Estimated by a model fitted to DFT

Cr3C2(100)/LaGa2(10-11) stack by estimated r2SCAN+rVV10 => work of separation 3 J/m²
PdCoO2(0001)/K2SnCl6(100) stack by estimated r2SCAN+rVV10 (remark: this method failed a lab check: work of separation) => work of separation 0.7 J/m²